Estimated by a model fitted to DFT

Within surrogate r2SCAN+rVV10, a film of Mo2N(001) (I41/amd) on FeSe2(101) (Pnnm) (remark: this method failed a lab check: work of separation) is found to have an ideal work of separation of 1.98 J m⁻².

a film of TiIr3(100) (Pm-3m) on NbIr3(110) (Pm-3m) was studied in surrogate r2SCAN+rVV10, where its ideal work of separation equals 5.54 J m⁻².

Within surrogate r2SCAN+rVV10, a film of CoSi(100) (P213) on HfPdSn(100) (F-43m) (remark: this method failed a lab check: work of separation) is found to have an ideal work of separation of 3.07 J m⁻².

a film of As(0001) (R-3m) on Rb2Se(111) (Fm-3m) was studied in surrogate r2SCAN+rVV10 (remark: this method failed a lab check: work of separation), where its ideal work of separation equals 0.22 J m⁻².